- amorphous Cu63Ta33Si4: ML-r2SCAN (remark: a learned potential made the glass) formation energy 0.1 eV per atom
- Ge$_{21}$Se$_{57}$Te$_{22}$ glass: ML-r2SCAN+rVV10 (remark: a learned potential made the glass) formation energy -0.1 eV per atom